Estimated by a model fitted to DFT

Compound, Functional, Remark, Work of separation [J m-2]
Fm-3m Ag(111) deposited on P4/mmm MnPd(001), ML-r2SCAN+rVV10, -, 2.46
Pa-3 PdAs2(110) deposited on Pm-3m LaPd3(110), ML-r2SCAN+rVV10, -, 2.75
Fm-3m Co2MnAl(111) deposited on R-3m RbHoS2(0001), ML-r2SCAN+rVV10, this method failed a lab check: work of separation, 0.4
Pnma TiB(001) deposited on P63/mmc Er(0001), ML-r2SCAN+rVV10, -, 3.74
Ce(001)/β-NaFeO2-type LiGaO2(100), ML-r2SCAN+rVV10, this method failed a lab check: a work of adhesion's change between two substrates, 2.4
F-43m NiMnSb(110) deposited on R-3m Sb2Te2Se(0001), ML-r2SCAN+rVV10, this method failed a lab check: work of separation, 0.72
P63/mmc ZrNi3(10-10) deposited on P63/mmc Re(10-10), ML-r2SCAN+rVV10, -, 5.76
P63/mmc Cd(10-10) on P42/nmc HfO2(101), ML-r2SCAN+rVV10, this method failed a lab check: work of separation, 0.57
Fm-3m ZrN(100) deposited on I4/mcm V5Si3(100), ML-r2SCAN+rVV10, -, 4.85
P4/nmm PaAs2(001) deposited on P-6m2 WC(10-10), ML-r2SCAN+rVV10, -, 2.57
Pnma PdGe(111) deposited on Cmcm NiB(010), ML-r2SCAN+rVV10, -, 2.31
P21212 Pd7Se4(010) deposited on Im-3m Fe(100), ML-r2SCAN+rVV10, -, 2.75
P6/mmm CoSn(0001) deposited on I4/mmm Gd2BiO2(103), ML-r2SCAN+rVV10, -, 1.75
I4/mcm Hf2Ge(211) on Cmcm ScSi(010), ML-r2SCAN+rVV10, -, 2.8
Pm-3m YbPd(110) deposited on P63/mmc Nb2GaC(0001), ML-r2SCAN+rVV10, -, 3.14
P-6m2 TaN(10-10) deposited on C2/m CuAl(001), ML-r2SCAN+rVV10, -, 2.59